Estimates, from a fitted model

# ML-estimated incompressibility [GPa]; ML-estimated thermal conductivity [W/(m K)]; ML-estimated formation enthalpy [eV/atom]; ML-estimated melting temperature T_m [K]
Sn$_{3}$Mn = 57, 10, -0.06, 796
NiRbSe$_{2}$O$_{7}$ (R$\bar{3}$m, no. 166) = 35.4, 2.3, -1.18, 1076
K$_{0.5}$Na$_{1.5}$MgC$_{2}$O$_{6}$ = 62, 2.4, -2.13, 1044
Ge7Se3 = 37.1, 2.4, -0.16, 804
Co$_{2}$C$_{3}$ (C2/m, no. 12) = 253, 20, 0.20, 1536
KGaS2 = 31.5, 2.8, -1.26, 1174
Cr$_{1.37}$Ga$_{0.63}$O$_{3}$ = 217, 7.2, -2.37, 2362
Cr0.12Al1.88O3 = 227, 11, -3.39, 2229
La$_{0.62}$Gd$_{0.38}$ = 30.7, 7.5, -0.06, 1258
OsSnO$_{4}$ = 234, 14, -1.47, 1729
Ge$_{4}$Sn$_{12}$Y = 58, 15, -0.14, 657
Sn$_{20}$Ni$_{11}$Y$_{4}$ = 96, 21, -0.44, 1261
PdCl$_{4}$ = 15.7, 3.3, -0.41, 386
Zr$_{2.86}$N$_{3.8}$O$_{0.2}$ = 214, 5.4, -1.84, 2561
PF$_{3}$ = 5.1, 1.7, -2.43, 184
VK$_{2}$SiO$_{5}$ = 62, 2.2, -2.68, 1462
K$_{0.95}$Rb$_{0.05}$NiF$_{3}$ (Pm$\bar{3}$m, no. 221) = 83, 5.1, -2.62, 1396
Ti$_{0.64}$Fe$_{0.36}$ = 154, 17, -0.19, 1577
RbCs2NiF5 = 30.6, 1.1, -2.74, 1049
Ho$_{0.9}$Ce$_{0.1}$TaO$_{4}$ = 174, 2.7, -3.58, 2238
Li$_{0.5}$Na$_{0.502}$Al$_{1.024}$Si$_{1.979}$O$_{6}$ (C2/c, no. 15) = 134, 4.5, -3.15, 1598
W$_{2}$InNbO$_{8}$ = 162, 2.8, -2.26, 1667
TlSn$_{2}$AlBa$_{2}$F$_{12}$ = 31.6, 0.8, -3.21, 873
Sc$_{0.1}$Ga$_{1.9}$CdO$_{4}$ = 178, 6.4, -2.08, 1865